Properties predicted by machine learning.

Q: What does ML-r2SCAN+rVV10 give for AlAs3Ba3 (Pnma, #62)?
A: The effective mass of holes is 1.05 m₀.

Q: What does ML-r2SCAN+rVV10 give for Ni(001) on Ti-ended TiB2(0001) (aluminium diboride structure) (remark: this method failed a lab check)?
A: The work of separation is 5.72 J m⁻².

Task: estimate the ML-r2SCAN result for GaNdO4Sr (I4mm, #107).
Answer: B_0 156 GPa

Q: What does ML-r2SCAN give for glassy Ni78Si6B16 (remark: a learned potential made the glass)?
A: The formation energy E_f is -0.12 eV per atom.